compound & space group & functional & m$_{e}$* [m_e] \\
\hline
orthorhombic Ru$_{2}$Ge$_{3}$ & - & ML-r2SCAN+rVV10 & 1.40 \\
RaZn(SiO$_{3}$)$_{2}$ & I4/mmm & ML-r²SCAN & 0.44 \\
ordered Zr$_{0.5}$Ti$_{0.5}$NiSn & Pm & ML-r²SCAN & 0.77 \\
NaZrAgCF$_{8}$ & C2/c & ML-r²SCAN & 5.3 \\
Rb4SnSiS6 & Cm & ML-r2SCAN+rVV10 & 1.14 \\
Rb$_{2}$PH$_{3}$SO$_{8}$ & Cm & ML-r²SCAN & 0.53 \\
CsKCrSe$_{4}$ & P2$_{1}$/m & ML-r²SCAN & 1.81 \\
C6H4P2O7 & P21 & ML-r2SCAN+rVV10 & 6.9 \\